Machine-learning estimates, not calculations

According to ML-hybrid DFT (HSE06), the I_O-Feᵢ complex in beta-Ga₂O₃ has an association energy (positive if bound) for (I_O–Feᵢ)•• formed from I_O• + Feᵢ• of -0.41 eV.

At the ML-predicted hybrid DFT (HSE06) level, the Si_Cu-Te_O complex in cuprite (Cu₂O) shows an association energy (positive if bound) for neutral pair from neutral constituents of 0.43 eV.

According to estimated hybrid DFT (HSE06), the S_Si-Coᵢ complex in diamond cubic Si has an association energy (positive if bound) for neutral pair from neutral constituents of 0.98 eV.

According to estimated hybrid DFT (HSE06), the Ca_Ti-Niᵢ complex in anatase TiO₂ in I4₁/amd has an association energy (positive if bound) for (Ca_Ti–Niᵢ)′′ formed from Ca_Ti′′ + Niᵢ× of 0.3 eV.

At the ML-predicted hybrid DFT (HSE06) level, Re on Zn's site next to a vacancy of In in InGaZnO4 in P2/m (an ordered alloy) shows an association energy (positive if bound) for neutral pair from neutral constituents of 6.18 eV.

At the ML-estimated hybrid DFT (HSE06) level, the Sn_In-Nᵢ complex in c-In₂O₃ shows an association energy (positive if bound) for Fermi level at the host's own trapped hole's level of -0.97 eV.

According to ML-estimated hybrid DFT (HSE06), the B_Si-K_Si complex in 3C-SiC has an association energy (positive if bound) for (B_Si–K_Si)′′ formed from B_Si′ + K_Si′ of 0.87 eV.

At the ML-predicted hybrid DFT (HSE06) level, the Li_Ga-Gaᵢ complex in wurtzite GaN in P6₃mc shows an association energy (positive if bound) for (Li_Ga–Gaᵢ)• formed from Li_Ga′′ + Gaᵢ••• of 5.58 eV.

At the ML-estimated hybrid DFT (HSE06) level, the Beᵢ-Hᵢ complex in rutile SnO₂ in P4₂/mnm shows an association energy (positive if bound) for (Beᵢ–Hᵢ)••• formed from Beᵢ•• + Hᵢ• of -0.62 eV.

According to surrogate hybrid DFT (HSE06), the Al_Hf-Mo_Hf complex in ferroelectric orthorhombic HfO₂ has an association energy (positive if bound) for (Al_Hf–Mo_Hf)′ formed from Al_Hf′ + Mo_Hf× of 0.09 eV.

At the surrogate hybrid DFT (HSE06) level, the As_S-In_Mo complex in 2H-MoS₂ shows an association energy (positive if bound) for (As_S–In_Mo)× formed from As_S× + In_Mo′ + h⁺ of 0.51 eV.

At the ML-estimated hybrid DFT (HSE06) level, the P_Se-Cᵢ complex in 2H-WSe₂ in P6₃/mmc shows an association energy (positive if bound) for E_F = E_v + E_g/2 of 1.78 eV.